gallium(010)–Ti-terminated orthorhombic perovskite-structured calcium titanate (010) interface
functional: ML-r2SCAN+rVV10
remark: this method failed a lab check
separation work: 0.9 J/m²

Al8ThY4(101) surface (I4/mmm)
functional: ML-DFT-r2SCAN
surface energy per unit area: 1.3 J/m²

GdW2SbO9 (C2/c)
functional: ML-r2SCAN+U
modulus of elasticity in shear: 28 GPa

F3PdSr (Cmcm)
functional: ML-r2SCAN+rVV10
enthalpy of formation: -2.8 eV atom⁻¹

Ge2As2Te5(0001)/InGaAs2(100) [zincblende (110)] heterointerface
functional: ML-r2SCAN+rVV10 with HSE06 band edges
valence band discontinuity ΔE_v (positive if higher in Ge2As2Te5): 0.0 eV

Cs3F5K2 (Immm)
functional: ML-r2SCAN+rVV10
enthalpy of formation: -2.9 eV atom⁻¹

AlCe3HfZr (I4/mmm)
functional: ML-DFT (LDA)
enthalpy of formation: -0.1 eV atom⁻¹

As2Mg3O8 (I-4), O vacancy migration, ion charge: -2, path: the easiest
functional: ML-HSE06 on a learned potential's paths
migration barrier: 0.8 eV

AsSi (Cmc21), Sn atom occupying an As lattice site (Sn_As), at the defect's most favorable μ limit
functional: ML-r2SCAN with HSE06 band edges
remark: further charges may be stable
midgap formation energy: 1.0 eV

CaN2Sn3Sr6 (Cmmm)
functional: ML-DFT-r2SCAN
remark: without LO-TO splitting
maximum zone-center phonon frequency (no LO-TO splitting): 418 cm-1

a-Zn0.9Sc0.1O1.05–ML molybdenum disulfide interface
functional: ML-r2SCAN with hybrid band edges
remark: a learned potential made the glass; this method failed a lab check
conduction band discontinuity ΔE_c (positive if higher in Zn0.9Sc0.1O1.05): 0.8 eV

W3Pd on amorphous ZrO2
functional: ML-DFT-r2SCAN
remark: a learned potential made the glass
work per unit area to separate the interface without relaxation: 2.4 J/m²

Pd2Y6Zn (Immm)
functional: ML-DFT-r2SCAN
modulus of elasticity in shear: 23 GPa

wurtz-stannite Cu2MgS4Si, paired Cu-on-Mg and Mg-on-Cu antisites, charge: 0
functional: ML-DFT-r2SCAN
swap energy ΔE_swap for two nearby atoms: 0.3 eV

N15NaTi5V6Y3 (C2)
functional: ML-DFT-r2SCAN
enthalpy of formation: -1.5 eV atom⁻¹

titanium carbide/diamond(110) Schottky contact
functional: ML-DFT-r2SCAN
specific interface energy γ_i: 3.8 J/m²

CaSiO3 (C2/c), interstitial H
functional: an ML model of the study of a defect (r2SCAN, against HSE06's band edges)
remark: further charges may be stable
energy of formation of the defect with the Fermi energy at the gap centre, in the growth limit that favours it: 1.1 eV

Ca6N5V(11-22) surface (P63/mcm), from the bulk band edges
functional: ML-DFT-r2SCAN
IP: 2.5 eV

Co3Fe2Ni(111) surface (Cmmm)
functional: ML-DFT-PBEsol
work function: 4.6 eV

Au2F8Mg(001) surface (P21/c), from the bulk band edges
functional: ML-DFT-HSE06
IP: 10.7 eV

Cu3KO2 (Cmce)
functional: ML-r2SCAN+U
enthalpy of formation: -0.8 eV atom⁻¹

ML titanium trisulfide/scandium(0001) interface
functional: ML-r2SCAN+rVV10
energy per unit area to separate the interface into unrelaxed slabs: 6.6 J/m²

double-layer CrInCl5
functional: ML-r2SCAN+rVV10
remark: this method failed a lab check
work of adhesion (W_ad): 0.20 J/m²

amorphous (SiO2)0.749(B2O3)0.117(TiO2)0.134
functional: ML-r2SCAN with HSE06's shift
remark: a learned potential made the glass; this method failed a lab check
predicted E_Tauc: 5.1 eV